# ML estimates for known or invented materials (not calculations)

According to ML-DFT-r2SCAN, ScInH26C12O6 in P1, triclinic (remark: without LO-TO splitting) has a maximum zone-center phonon frequency (no LO-TO splitting) of 3219 cm-1.

According to ML-DFT-r2SCAN, NaPr2MoO7 in P1, triclinic (remark: without LO-TO splitting) has a maximum zone-center phonon frequency (no LO-TO splitting) of 891 cm-1.

According to ML-DFT-HSE06, ZnBaO3 in P2_1/c, monoclinic (remark: without LO-TO splitting) has a maximum zone-center phonon frequency (no LO-TO splitting) of 885 cm-1.

According to ML-DFT-r2SCAN, YGaBN3 in Cc, monoclinic (remark: without LO-TO splitting) has a maximum zone-center phonon frequency (no LO-TO splitting) of 1296 cm-1.

According to ML-DFT-r2SCAN, KMgAsO4 in R-3, rhombohedral (remark: without LO-TO splitting) has a maximum zone-center phonon frequency (no LO-TO splitting) of 896 cm-1.

At the ML-DFT-r2SCAN level, Mo2ONiSn2 in P-4n2, tetragonal (remark: without LO-TO splitting) shows a maximum zone-center phonon frequency (no LO-TO splitting) of 450 cm-1.

At the ML-r2SCAN+U level, K6FeBr8 in Fm-3m, cubic (remark: without LO-TO splitting) shows a maximum zone-center phonon frequency (no LO-TO splitting) of 180 cm-1.

According to ML-r2SCAN+rVV10, Rb2Al2Si2GeS10 in C2/m, monoclinic (remark: without LO-TO splitting) has a maximum zone-center phonon frequency (no LO-TO splitting) of 613 cm-1.

According to ML-r2SCAN+U, YAmO4 in I4_122, tetragonal (remark: without LO-TO splitting) has a maximum zone-center phonon frequency (no LO-TO splitting) of 641 cm-1.

At the ML-DFT-r2SCAN level, Fe2Ni7H8C7N4O12 in P-1, triclinic (remark: without LO-TO splitting) shows a maximum zone-center phonon frequency (no LO-TO splitting) of 3250 cm-1.

According to ML-DFT-r2SCAN, CaSbGaB2O7 in Cmm2, orthorhombic (remark: without LO-TO splitting) has a maximum zone-center phonon frequency (no LO-TO splitting) of 1181 cm-1.

At the ML-DFT-r2SCAN level, Cs2KCuPdF8 in Pca21 (remark: without LO-TO splitting) shows a maximum zone-center phonon frequency (no LO-TO splitting) of 551 cm-1.

According to ML-DFT-r2SCAN, RaCa3Sn2O8 in Imma (remark: without LO-TO splitting) has a maximum zone-center phonon frequency (no LO-TO splitting) of 690 cm-1.

According to ML-r2SCAN+rVV10, Sr2Cr2SbAu in P4/nmm (remark: without LO-TO splitting) has a maximum zone-center phonon frequency (no LO-TO splitting) of 209 cm-1.

According to ML-r2SCAN+rVV10, Ba2MgAs2 in P-3m1, trigonal (remark: without LO-TO splitting) has a maximum zone-center phonon frequency (no LO-TO splitting) of 240 cm-1.

At the ML-r2SCAN+rVV10 level, RuBrCl5 in C2/c (remark: without LO-TO splitting) shows a maximum zone-center phonon frequency (no LO-TO splitting) of 388 cm-1.